Task: estimate the ML-r2SCAN result for LiRh5Se8 in #216.
Answer: bulk modulus B 90 GPa

Task: estimate the ML-r²SCAN+U result for CdCoAs2O7 in #15.
Answer: bulk modulus B 100 GPa

Q: What does ML-r²SCAN+rVV10 give for La2PdGe2 in #127?
A: The bulk modulus B is 79 GPa.

Q: What does ML-r2SCAN give for BeAlSi5O2N7 in #1?
A: The bulk modulus B is 211 GPa.

Q: What does ML-r2SCAN give for YNiRu2C in P4/mmm?
A: The bulk modulus B is 209 GPa.

Task: estimate the ML-r2SCAN result for ScAgC6Te2 in #11.
Answer: bulk modulus B 46 GPa

Q: What does ML-r²SCAN+rVV10 give for Ca6La20Y9S5 in #12?
A: The bulk modulus B is 31 GPa.

Task: estimate the ML-r²SCAN+rVV10 result for LaCd3As3 in #194.
Answer: bulk modulus B 59 GPa

Q: What does ML-r2SCAN give for Ca2Sc2O5 in #62?
A: The bulk modulus B is 125 GPa.

Task: estimate the ML-r²SCAN+rVV10 result for MnNb2AlTe8 in P-31m.
Answer: bulk modulus B 27 GPa

Q: What does ML-r2SCAN give for Ni6BaTe2 in I4mm?
A: The bulk modulus B is 81 GPa.

Task: estimate the ML-r²SCAN+rVV10 result for LiScH4SO in C2/m.
Answer: bulk modulus B 33 GPa

Q: What does ML-r2SCAN give for Y6As2Ge3Se in #12?
A: The bulk modulus B is 74 GPa.

Q: What does ML-r2SCAN give for Ca2P2O7 (dicalcium diphosphate) in #12?
A: The bulk modulus B is 97 GPa.

Task: estimate the ML-r2SCAN result for Hf12MgSi2B2Au in #2.
Answer: bulk modulus B 127 GPa

Task: estimate the ML-r2SCAN result for La5Ag2 in #15.
Answer: bulk modulus B 33 GPa

Q: What does ML-r2SCAN give for Zr2Ga2PtAl in #187?
A: The bulk modulus B is 138 GPa.

Task: estimate the ML-r²SCAN+U result for BaSnTaO5 in #15.
Answer: bulk modulus B 94 GPa

Task: estimate the ML-r2SCAN result for Ti3TaC3 in #221.
Answer: bulk modulus B 247 GPa

Task: estimate the ML-r2SCAN result for SrCoRhP2 in #119.
Answer: bulk modulus B 84 GPa

Q: What does ML-r2SCAN give for Ti2MnPt9 in P4/mmm?
A: The bulk modulus B is 247 GPa.

Task: estimate the ML-r2SCAN result for PdHf2N2 in #139.
Answer: bulk modulus B 232 GPa

Task: estimate the ML-r2SCAN result for AgU2AlO6 in #146.
Answer: bulk modulus B 139 GPa

Q: What does ML-r2SCAN give for Mg6Al17V5Fe3 in #38?
A: The bulk modulus B is 93 GPa.